Estimates for ideal, clean interfaces

## CsCl-type VTc(110) on top of columbite-type MgNb<sub>2</sub>O<sub>6</sub>(010)
ML-r²SCAN+rVV10 results
remark: this method failed a lab check: work of separation
work of separation: 2.03 J/m²